Estimated by a model fitted to DFT

Crystal & System & Method & Pair binding energy for a Fermi level at the valence band's top [eV] \\
\hline
wurtzite AlN & S_N-Li_i complex & surrogate HSE06 & -0.5 \\